{"compound": "amorphous Si67B29K4 oxide", "method": "ML-r2SCAN+rVV10", "remark": "a learned potential made the glass", "formation energy [eV/atom]": -2.85}
{"compound": "amorphous ZrO2-Ga2O3 (molar ratio 95.3:4.7)", "method": "ML-r2SCAN+rVV10", "remark": "a learned potential made the glass", "formation energy [eV/atom]": -3.54}
{"compound": "amorphous ZnO-MgO-In2O3 (molar ratio 78.5:16.8:4.7)", "method": "ML-r2SCAN+rVV10", "remark": "a learned potential made the glass", "formation energy [eV/atom]": -1.75}
{"compound": "amorphous S10Se90", "method": "ML-r2SCAN+rVV10", "remark": "a learned potential made the glass", "formation energy [eV/atom]": 0.10}
{"compound": "amorphous Si39Ni33N28 (mass density 2.801 g cm⁻³)", "method": "ML-r2SCAN+rVV10", "remark": "a learned potential made the glass", "formation energy [eV/atom]": -0.42}
{"compound": "amorphous Se42Ti27Sb23Ag8", "method": "ML-r2SCAN+rVV10", "remark": "a learned potential made the glass", "formation energy [eV/atom]": -0.52}
{"compound": "amorphous Se62Ge23Te15", "method": "ML-r2SCAN+rVV10", "remark": "a learned potential made the glass", "formation energy [eV/atom]": -0.11}
{"compound": "amorphous Si91Mg9 oxynitride with 20% N", "method": "ML-r2SCAN+rVV10", "remark": "a learned potential made the glass", "formation energy [eV/atom]": -2.51}
{"compound": "amorphous Te38Y35La27 oxide", "method": "ML-r2SCAN+rVV10", "remark": "a learned potential made the glass", "formation energy [eV/atom]": -2.73}
{"compound": "amorphous Ge36Sb3Ta61", "method": "ML-r2SCAN+rVV10", "remark": "a learned potential made the glass", "formation energy [eV/atom]": -0.09}
{"compound": "Al62C38 glass (mass density 2.301 g cm⁻³)", "method": "ML-r2SCAN+rVV10", "remark": "a learned potential made the glass", "formation energy [eV/atom]": 0.16}
{"compound": "amorphous Zr85Y8B7 oxide", "method": "ML-r2SCAN+rVV10", "remark": "a learned potential made the glass", "formation energy [eV/atom]": -3.61}
{"compound": "amorphous Al55Ca45 oxide", "method": "ML-r2SCAN+rVV10", "remark": "a learned potential made the glass", "formation energy [eV/atom]": -3.28}
{"compound": "amorphous B70Al30 oxynitride with 24% N", "method": "ML-r2SCAN+rVV10", "remark": "a learned potential made the glass", "formation energy [eV/atom]": -2.26}
{"compound": "amorphous SrO-SiO2 (molar ratio 90:10)", "method": "ML-r2SCAN+rVV10", "remark": "a learned potential made the glass", "formation energy [eV/atom]": -3.01}
{"compound": "amorphous S70Ge15As12Ga3", "method": "ML-r2SCAN+rVV10", "remark": "a learned potential made the glass", "formation energy [eV/atom]": -0.18}
{"compound": "amorphous Y72Zr13Al8La7 oxynitride with 50% N", "method": "ML-r2SCAN+rVV10", "remark": "a learned potential made the glass", "formation energy [eV/atom]": -2.64}
{"compound": "amorphous Al0.5Hf0.39Sc0.11O1.52N0.11", "method": "ML-r2SCAN+rVV10", "remark": "a learned potential made the glass", "formation energy [eV/atom]": -3.35}
{"compound": "amorphous Se83Si9As8", "method": "ML-r2SCAN+rVV10", "remark": "a learned potential made the glass", "formation energy [eV/atom]": -0.06}
{"compound": "Co85B8Zr7 glass", "method": "ML-r2SCAN", "remark": "a learned potential made the glass", "formation energy [eV/atom]": 0.04}
{"compound": "amorphous Ca0.38Al0.37Si0.25O0.87N0.37", "method": "ML-r2SCAN+rVV10", "remark": "a learned potential made the glass", "formation energy [eV/atom]": -2.64}
{"compound": "amorphous Zn41Ge32Ta27 oxide", "method": "ML-r2SCAN+rVV10", "remark": "a learned potential made the glass", "formation energy [eV/atom]": -2.14}
{"compound": "amorphous Ga2O3-In2O3-ZnO-SnO2 (molar ratio 33.9:23.6:25.2:17.3)", "method": "ML-r2SCAN+rVV10", "remark": "a learned potential made the glass", "formation energy [eV/atom]": -1.85}
{"compound": "amorphous Se87Zr13", "method": "ML-r2SCAN+rVV10", "remark": "a learned potential made the glass", "formation energy [eV/atom]": -0.27}
{"compound": "amorphous Fe70P9Y13Si8", "method": "ML-r2SCAN", "remark": "a learned potential made the glass", "formation energy [eV/atom]": -0.15}
{"compound": "amorphous Si41Hf33Zr20Ta6 oxide", "method": "ML-r2SCAN+rVV10", "remark": "a learned potential made the glass", "formation energy [eV/atom]": -3.32}
{"compound": "amorphous Sb41Se40S19", "method": "ML-r2SCAN+rVV10", "remark": "a learned potential made the glass", "formation energy [eV/atom]": -0.18}
{"compound": "amorphous Si0.88Hf0.12O0.14N1.24", "method": "ML-r2SCAN+rVV10", "remark": "a learned potential made the glass", "formation energy [eV/atom]": -1.31}
{"compound": "amorphous Sb46Ge28In26", "method": "ML-r2SCAN+rVV10", "remark": "a learned potential made the glass", "formation energy [eV/atom]": 0.05}
{"compound": "amorphous Si77Mg23 oxynitride with 69% N", "method": "ML-r2SCAN+rVV10", "remark": "a learned potential made the glass", "formation energy [eV/atom]": -1.64}
{"compound": "amorphous Se46Ge31Si23", "method": "ML-r2SCAN+rVV10", "remark": "a learned potential made the glass", "formation energy [eV/atom]": -0.14}
{"compound": "amorphous Si71Y17Al12 oxynitride with 42% N", "method": "ML-r2SCAN+rVV10", "remark": "a learned potential made the glass", "formation energy [eV/atom]": -2.29}